Machine-learning estimates, not calculations

Formula, System, Method, Migration barrier [eV]
aluminum nitride, "interstitial hafnium diffusion, q = +4", ML-predicted r2SCAN, 1.85